Estimates from a network trained on simulations (not calculations)

ZnMoO4 (space group P2/c), O vacancy, in the growth that favours it most
functional: ML-r2SCAN with HSE06 band edges
remark: further charges may be stable
formation energy (E_F = E_g/2): -0.59 eV

cubic Ti3Nb13 (space group Pm-3m, no. 221)
functional: ML-r2SCAN
B_0: 159 GPa

Ge(001) contacted by TiIr
functional: ML-r2SCAN
interfacial energy: 0.79 J m⁻²

monoclinic ordered Mg0.5Zn0.5SiSb2 (space group P2/c, no. 13)
functional: ML-HSEsol
total (electronic + ionic) dielectric constant: 14.6

Cu3Au(111)/In2O3(0001) (corundum structure)
functional: ML-r2SCAN+rVV10 with HSE06 band edges
n-type SBH: -0.02 eV

glassy Nb25.6Zr3.5O70.9
functional: ML-r2SCAN+rVV10
remark: a learned potential made the glass
Young's modulus (Y): 71 GPa

α-chromium, dilute Mg dopant
functional: ML-r2SCAN
solution energy relative to the elemental solute: 1.29 eV

monoclinic MgGa4Al7Nb3O24 (space group Cm, no. 8), (010) surface
functional: ML-r2SCAN
energy of adsorption of CO (r²SCAN meta-GGA): -1.26 eV